RaAgAlGeS4 (space group C2, #5) by ML-r2SCAN -> clamped-ion permittivity ε_∞ computed with the r2SCAN functional 5.7
Ag4HgCdSi2S8 (space group P-4, #81) by ML-r2SCAN -> clamped-ion permittivity ε_∞ computed with the r2SCAN functional 6.3
Na3KP2O7 (space group C2221, #20) by ML-r2SCAN -> high-frequency dielectric constant 2.3
K2LiCrF6 (space group Fm-3m, #225) by ML-r2SCAN+U and HSE06 -> high-frequency dielectric constant 2.2
RbAlIn2As2Se7S (space group P-1) by ML-r2SCAN -> clamped-ion permittivity ε_∞ computed with the r2SCAN functional 6.0
Gd3AlS6 (space group Cmc21, #36) by ML-HSE06, on the structure from r2SCAN -> high-frequency dielectric constant 5.6
GaSnSbO6 (space group P42nm) by ML-r2SCAN -> clamped-ion permittivity ε_∞ computed with the r2SCAN functional 4.1
SrY3HfN5 (space group P21/m) by ML-r2SCAN -> clamped-ion permittivity ε_∞ computed with the r2SCAN functional 8